Machine-learning estimates, not calculations

Q: What does surrogate r2SCAN+rVV10 give for W(111) [Im-3m] on a SmSF(001) [P4/nmm] substrate (remark: this method failed a lab check: work of separation)?
A: The work of separation is 2.15 J/m^2.

Q: What does surrogate r2SCAN+rVV10 give for Fm-3m Co(111) on Cmcm Ca3VN3(010) (remark: this method failed a lab check: work of separation)?
A: The work of separation is 1.32 J/m^2.

Task: estimate the surrogate r2SCAN+rVV10 result for P63/mmc V2GaC(0001) on P4/mmm TiAl(101).
Answer: work of separation 5.15 J/m^2

Task: estimate the surrogate r2SCAN+rVV10 result for Fm-3m NiSi2(111) on Pm-3m CsHgF3(100) (remark: this method failed a lab check: work of separation).
Answer: work of separation 2.37 J/m^2

Q: What does surrogate r2SCAN+rVV10 give for PtCoO2(0001) [R-3m] on a Nb3Se4(10-10) [P6_3/m] substrate?
A: The work of separation is 2.95 J/m^2.

Task: estimate the surrogate r2SCAN+rVV10 result for ErMg(110) [Pm-3m] on a HfPdSn(100) [F-43m] substrate (remark: this method failed a lab check: work of separation).
Answer: work of separation 2.48 J/m^2

Q: What does surrogate r2SCAN+rVV10 give for MnSb(10-10) [P6_3/mmc] on a NbSe3(001) [P2_1/m] substrate?
A: The work of separation is 0.79 J/m^2.

Q: What does surrogate r2SCAN+rVV10 give for AlO2H(100) [Pnma] on a GeTe(110) [Fm-3m] substrate?
A: The work of separation is 0.38 J/m^2.

Task: estimate the surrogate r2SCAN+rVV10 result for R-3c MgCO3(10-14) on P42/mnm MgF2(110).
Answer: work of separation 0.53 J/m^2

Task: estimate the surrogate r2SCAN+rVV10 result for NbRh3(111) [Pm-3m] on a RuGa2(001) [Fddd] substrate (remark: this method failed a lab check: work of separation).
Answer: work of separation 4.65 J/m^2

Q: What does surrogate r2SCAN+rVV10 give for P63/mmc WB2(0001) on Pm-3m NdZn(110)?
A: The work of separation is 3.39 J/m^2.

Task: estimate the surrogate r2SCAN+rVV10 result for TbHg(100) [Pm-3m] on a GaSb(110) [F-43m] substrate (remark: this method failed a lab check: work of separation).
Answer: work of separation 2.16 J/m^2

Task: estimate the surrogate r2SCAN+rVV10 result for C2/m TaTe2(20-1) on P-3m1 SrZn2P2(0001) (remark: this method failed a lab check: work of separation).
Answer: work of separation 0.45 J/m^2

Task: estimate the surrogate r2SCAN+rVV10 result for Ti2GaN(0001) [P6_3/mmc] on a ScNbO4(110) [P2/c] substrate (remark: this method failed a lab check: work of separation).
Answer: work of separation 2.76 J/m^2

Task: estimate the surrogate r2SCAN+rVV10 result for LaSn3(111) [Pm-3m] on a Mg3Sb2(0001) [P-3m1] substrate (remark: this method failed a lab check: work of separation).
Answer: work of separation 0.92 J/m^2

Q: What does surrogate r2SCAN+rVV10 give for NbN(10-10) [P-6m2] on a RuO2(110) [P4_2/mnm] substrate?
A: The work of separation is 1.55 J/m^2.

Task: estimate the surrogate r2SCAN+rVV10 result for Zr(0001) [P6_3/mmc] on a BaNbO3(110) [Pm-3m] substrate.
Answer: work of separation 2.62 J/m^2

Task: estimate the surrogate r2SCAN+rVV10 result for Pm-3m KMgF3(100) on Fm-3m CeO2(111).
Answer: work of separation 0.58 J/m^2

Q: What does surrogate r2SCAN+rVV10 give for Im-3m W(110) on Fm-3m Co2MnAl(100)?
A: The work of separation is 5.19 J/m^2.

Q: What does surrogate r2SCAN+rVV10 give for Co(0001) on Ta3N5(110) (pseudobrookite structure) (remark: this method failed its lab check)?
A: The work of separation is 2.23 J/m^2.

Q: What does surrogate r2SCAN+rVV10 give for Ta2B(001) [I4/mcm] on a BaHfN2(001) [P4/nmm] substrate (remark: this method failed a lab check: work of separation)?
A: The work of separation is 1.34 J/m^2.

Q: What does surrogate r2SCAN+rVV10 give for Pnma IrGe(001) on Pm-3m YMg(110)?
A: The work of separation is 3.31 J/m^2.

Q: What does surrogate r2SCAN+rVV10 give for TiSi(210) [Pnma] on a RbHoS2(0001) [R-3m] substrate (remark: this method failed a lab check: work of separation)?
A: The work of separation is 0.28 J/m^2.

Q: What does surrogate r2SCAN+rVV10 give for Nb3Sn(110) [Pm-3n] on a CeO2(110) [Fm-3m] substrate (remark: this method failed a lab check: work of separation)?
A: The work of separation is 3.09 J/m^2.

Task: estimate the surrogate r2SCAN+rVV10 result for BeS(110) [F-43m] on a Li2Se(110) [Fm-3m] substrate.
Answer: work of separation 0.37 J/m^2

Task: estimate the surrogate r2SCAN+rVV10 result for P4/mmm NbRu(111) on I4/mmm WSi2(001).
Answer: work of separation 4.88 J/m^2

Q: What does surrogate r2SCAN+rVV10 give for Mg(10-11) [P6_3/mmc] on a BaBr2(001) [Pnma] substrate (remark: this method failed a lab check: work of separation)?
A: The work of separation is 0.32 J/m^2.

Task: estimate the surrogate r2SCAN+rVV10 result for Pm-3m LuPd(110) on Im-3m Ta(111).
Answer: work of separation 3.05 J/m^2

Task: estimate the surrogate r2SCAN+rVV10 result for Fm-3m Co(111) on P63mc InN(0001)B (remark: this method failed a lab check: work of separation).
Answer: work of separation 3.23 J/m^2

Task: estimate the surrogate r2SCAN+rVV10 result for Fm-3m LaBi(100) on I4/mmm In(101).
Answer: work of separation 0.9 J/m^2

Q: What does surrogate r2SCAN+rVV10 give for AgI(110) [F-43m] on a Na3PaF8(110) [I4/mmm] substrate?
A: The work of separation is 0.16 J/m^2.

Q: What does surrogate r2SCAN+rVV10 give for VP(10-10) [P6_3/mmc] on an AgCd2GaS4(100) [Pmn2_1] substrate (remark: this method failed a lab check: work of separation)?
A: The work of separation is 0.78 J/m^2.